Compound; Functional; Remark; VBM of the film relative to the substrate [eV]
cubic SrTiO3(110) on top of monoclinic Te2O5(10-1), coincidence cell 4; ML-r²SCAN+rVV10 with HSE06 band edges; -; 0.59
monoclinic HfSe3(001) on top of hexagonal WSe2(0001); ML-r²SCAN+rVV10 with HSE06 band edges; -; -0.54
F-43m CdTe(110) on P-3m1 SrMg2Sb2(0001), fit 2; ML-r²SCAN+rVV10 with HSE06 band edges; -; -0.58
tetragonal AlInP2(100) [zincblende (110)] on top of rhombohedral CdCN2(11-20); ML-r²SCAN+rVV10 with HSE06 band edges; -; 1.05
orthorhombic ScAlN2(110) [wurtzite (10-10)] on top of orthorhombic AgCuS(010); ML-r²SCAN+rVV10 with HSE06 band edges; -; -1.32
Fd-3m Ge(110) on Fm-3m LiH(100); ML-r²SCAN+rVV10 with HSE06 band edges; -; 1.63
P-3m1 CaZn2As2(0001) on P3221 SiO2(10-10); ML-r²SCAN+rVV10 with HSE06 band edges; -; 4.03
rhombohedral GaF3(0001) on top of cubic BaSnO3(100); ML-r²SCAN+rVV10 with HSE06 band edges; -; -4.24
rhombohedral TlSbTe2(0001) on top of hexagonal BeO(10-10); ML-r²SCAN+rVV10 with HSE06 band edges; -; 4.74
rhombohedral Ba2PCl(10-14) on top of orthorhombic SrHfO3(001); ML-r²SCAN+rVV10 with HSE06 band edges; -; 2.89
cubic NaBr(100) on top of hexagonal YCuO2(11-22); ML-r²SCAN+rVV10 with HSE06 band edges; -; -1.69
C2/c CaGa4O7(20-1) on P4/nmm ThOS(001); ML-r²SCAN+rVV10 with HSE06 band edges; -; -1.36
cubic GaSb(110) on top of hexagonal InGaO3(0001); ML-r²SCAN+rVV10 with HSE06 band edges; -; 3.48
orthorhombic Ag2O3(110) on top of orthorhombic MoO3(100); ML-r²SCAN+rVV10 with HSE06 band edges; -; 1.22
hexagonal BeO(10-10) on top of cubic CuI(110); ML-r²SCAN+rVV10 with HSE06 band edges; -; -3.26
cubic SiC2N4(110) on top of hexagonal WSe2(0001); ML-r²SCAN+rVV10 with HSE06 band edges; -; -2.53
orthorhombic CaNb2O4(100) on top of orthorhombic FeSe2(001), coincidence cell 2; ML-r²SCAN+rVV10 with HSE06 band edges; -; 0.56
trigonal CaMg2N2(0001) on top of rhombohedral LaAlO3(01-12); ML-r²SCAN+rVV10 with HSE06 band edges; -; 2.00
cubic NaBr(100) on top of orthorhombic Sr2Ge(001); ML-r²SCAN+rVV10 with HSE06 band edges; -; -4.56
Fm-3m NiO(100) on Cmce KO(111); ML-r²SCAN+rVV10 with HSE06 band edges; -; -1.42
orthorhombic Ag3PS4(010) on top of tetragonal SnO2(110); ML-r²SCAN+rVV10 with HSE06 band edges; -; 2.41
Pnma Ca2SiO4(010) on P63/mmc InGaO3(0001); ML-r²SCAN+rVV10 with HSE06 band edges; -; 0.36
hexagonal CuScO2(11-20) on top of rhombohedral Al2O3(01-12); ML-r²SCAN+rVV10 with HSE06 band edges; -; 2.26
rhombohedral NaYS2(0001) on top of hexagonal BN(0001); ML-r²SCAN+rVV10 with HSE06 band edges; -; 2.92
Fm-3m ScN(100) on P2/c ScTaO4(110); ML-r²SCAN+rVV10 with HSE06 band edges; -; 3.03
orthorhombic SrZrO3(010) on top of orthorhombic Sc2Se3(001); ML-r²SCAN+rVV10 with HSE06 band edges; -; -2.54
hexagonal WSe2(0001) on top of orthorhombic CaSc2O4(100); ML-r²SCAN+rVV10 with HSE06 band edges; -; 0.53
tetragonal CdZnTe2(001) [zincblende (100)] on top of cubic ZnGa2O4(100); ML-r²SCAN+rVV10 with HSE06 band edges; -; 3.36
tetragonal ZnSnP2(110) on top of hexagonal MgMoN2(0001); ML-r²SCAN+rVV10 with HSE06 band edges; -; -1.04
trigonal MgCl2(0001) on top of monoclinic GdNbO4(110); ML-r²SCAN+rVV10 with HSE06 band edges; 4f levels left out; -2.81
tetragonal Pb2ZrTiO6(100) [perovskite (110)] on top of hexagonal CdSe(10-10); ML-r²SCAN+rVV10 with HSE06 band edges; -; -1.02
Pnma CaSnO3(010) on R-3m Ba3P2O8(0001); ML-r²SCAN+rVV10 with HSE06 band edges; -; 0.54